These calculated values have been blurred a little, so none is exact

approximate HSE06 predicts that a tin-for-hafnium substitution adjacent to an oxygen vacancy defect (Sn$_{\mathrm{Hf}}$–Vac$_{\mathrm{O}}$) in monoclinic hafnium dioxide [No. 14] has a transition level above valence band (+2/0) of 3.01 eV.
approximate HSE06 predicts that a scandium-for-silicon substitution adjacent to an oxygen interstitial defect (Sc$_{\mathrm{Si}}$–O$_{\mathrm{i}}$) in 4H-carborundum has a transition level above valence band (0/-1) of 1.32 eV.
approximate HSE06 predicts that a hafnium-for-aluminum substitution adjacent to a hafnium-for-aluminum substitution (Hf$_{\mathrm{Al}}$–Hf$_{\mathrm{Al}}$) in w-aluminium nitride has a transition level above valence band (+1/0) of 3.99 eV.
approximate HSE06 gives a vacancy of Se next to interstitial H in zinc-blende ZnSe [F-43m] (remark: at or just beyond a band edge in HSE06) a transition level above valence band (+3/+1) of 0.45 eV.
approximate HSE06 gives an indium-for-gallium substitution adjacent to a magnesium-for-gallium substitution (In$_{\mathrm{Ga}}$–Mg$_{\mathrm{Ga}}$) in beta-gallia a transition level above valence band (+1/0) of 0.58 eV.
approximate HSE06 predicts that a boron-for-beryllium substitution adjacent to a hydrogen interstitial defect (B$_{\mathrm{Be}}$–H$_{\mathrm{i}}$) in wurtzite beryllium monoxide [No. 186] has a transition level above valence band (+2/0) of 4.27 eV.
approximate HSE06 gives a substitutional arsenic dopant adjacent to a substitutional nitrogen dopant (As$_{\mathrm{C}}$–N$_{\mathrm{C}}$) in diamond (carbon) a transition level above valence band (+2/+1) of 2 eV.
approximate HSE06 predicts that an aluminum-for-zirconium substitution adjacent to a tantalum-for-hafnium substitution (Al$_{\mathrm{Zr}}$–Ta$_{\mathrm{Hf}}$) in ordered Hf$_{0.5}$Zr$_{0.5}$O$_{2}$ [No. 7] (alloy in an ordered configuration) has a transition level above valence band (+1/0) of 1.38 eV.
approximate HSE06 predicts that a manganese-for-gallium substitution adjacent to a nitrogen vacancy defect (Mn$_{\mathrm{Ga}}$–Vac$_{\mathrm{N}}$) in hexagonal gallium mononitride has a transition level above valence band (0/-1) of 2.81 eV.
approximate HSE06 gives a vacancy of O next to interstitial H in cubic Sc2O3 [Ia-3] (remark: the atom fills the vacancy) a transition level above valence band (+3/+1) of 2.26 eV.
approximate HSE06 gives a lanthanum-for-calcium substitution adjacent to a fluorine self-interstitial (La$_{\mathrm{Ca}}$–F$_{\mathrm{i}}$) in fluorite calcium difluoride (remark: the host may rearrange around La_Ca–F_i(-1); the host may rearrange around La_Ca–F_i(-2)) a transition level above valence band (-1/-2) of 9.72 eV.
approximate HSE06 gives Ca on Al's site in alpha-Al2O3 [R-3c] a transition level above valence band (+2/+1) of 0.14 eV.
approximate HSE06 gives a scandium-for-zirconium substitution adjacent to an yttrium-for-zirconium substitution (Sc$_{\mathrm{Zr}}$–Y$_{\mathrm{Zr}}$) in monoclinic zirconium oxide (remark: the host may rearrange around Sc_Zr–Y_Zr(0)) a transition level above valence band (0/-2) of 1.24 eV.
approximate HSE06 gives Cd on In's site next to a vacancy of In in zinc-blende InP [F-43m] (remark: Cd_In–v_In(0) can rearrange into a lower defect; the host may rearrange around Cd_In–v_In(0); Cd_In–v_In can rearrange into a lower defect) a transition level above valence band (0/-3) of 1.63 eV.
approximate HSE06 gives a lithium-for-magnesium substitution adjacent to a lithium-for-magnesium substitution (Li$_{\mathrm{Mg}}$–Li$_{\mathrm{Mg}}$) in magnesium monoxide [No. 225] a transition level above valence band (-1/-2) of 1.26 eV.
approximate HSE06 predicts that interstitial H next to interstitial H in BN [F-43m] has a transition level above valence band (+2/0) of 2.02 eV.
approximate HSE06 gives a germanium vacancy defect (Vac$_{\mathrm{Ge}}$) in rutile germanium oxide (remark: v_Ge can rearrange into a lower defect) a transition level above valence band (-2/-3) of 1.86 eV.
approximate HSE06 gives a substitutional sulfur dopant adjacent to an oxygen interstitial defect (S$_{\mathrm{Si}}$–O$_{\mathrm{i}}$) in elemental silicon-I a transition level above valence band (+2/+1) of 0.45 eV.
approximate HSE06 gives a fluorine-for-oxygen substitution adjacent to a titanium vacancy defect (F$_{\mathrm{O}}$–Vac$_{\mathrm{Ti}}$) in tetragonal strontium titanium oxide (remark: sensitive to the host's soft mode; the perfect host can distort, which the reference lacks; the host may rearrange around F_O–v_Ti(+1); F_O–v_Ti can rearrange into a lower defect) a transition level above valence band (+1/-3) of 1.6 eV.
approximate HSE06 predicts that an antimony-for-silicon substitution adjacent to a germanium vacancy defect (Sb$_{\mathrm{Si}}$–Vac$_{\mathrm{Ge}}$) in zinc-blende Si$_{0.5}$Ge$_{0.5}$ (alloy in an ordered configuration) (remark: Sb_Si–v_Ge(0) can rearrange into a lower defect; Sb_Si–v_Ge(-1) can rearrange into a lower defect; Sb_Si–v_Ge can rearrange into a lower defect) has a transition level above valence band (0/-1) of 0.54 eV.